Calculated results with some random noise added

α-quartz SiO2 (P3221), nearest-neighbor pair of a vacant O site and F at an O site
functional: approximate HSE06
binding energy with the Fermi level at mid-gap: 0.4 eV

alpha-Al2O3 (R-3c), substitutional F on the O sublattice beside a F atom occupying an O site
functional: approximate HSE06
complex binding energy, F_O(+1) + F_O(+1) → F_O–F_O(+2): -0.76 eV

ferroelectric orthorhombic HfO2, Mg_Hf-Ti_Hf complex
functional: approximate HSE06
remark: the host may rearrange around Mg_Hf–Ti_Hf(0); the host may rearrange around Mg_Hf(0)
binding energy (positive if they attract) (Mg_Hf(0) + Ti_Hf(0) → Mg_Hf–Ti_Hf(0)): 1.26 eV

silicon, Al_Si-Cr_i complex
functional: approximate HSE06
neutral binding energy: 2.26 eV

monoclinic ZrO2, Ti replacing a Zr atom next to a missing Zr atom
functional: approximate HSE06
remark: the host may rearrange around Ti_Zr–v_Zr(-2); Ti_Zr–v_Zr can rearrange into a lower defect; the host may rearrange around v_Zr(-2); v_Zr can rearrange into a lower defect
binding energy (positive if they attract) (Ti_Zr(0) + v_Zr(-2) → Ti_Zr–v_Zr(-2)): 0.1 eV

zinc-blende ZnSe, N on Se's site next to a vacancy of Se
functional: approximate HSE06
binding energy (positive if they attract) (N_Se(-1) + v_Se(0) → N_Se–v_Se(-1)): 0.3 eV

4H-SiC, B on C's site next to N on C's site
functional: approximate HSE06
binding energy with the Fermi level at the valence band's top: -0.73 eV

zircon, ZrSiO4, nearest-neighbor pair of a vacancy on the O site and Al substituting for Si
functional: approximate HSE06
binding energy of the neutral pair: 3.04 eV

zinc-blende GaAs (F-43m), In_Ga-Si_Ga pair
functional: approximate HSE06
energy released by the reaction In_Ga(0) + Si_Ga(+1) → In_Ga–Si_Ga(+1): -0.04 eV

wurtzite GaN (P63mc), N_i defect and C on the Ga sublattice on neighbouring sites
functional: approximate HSE06
charge-neutral pair binding energy: 4.26 eV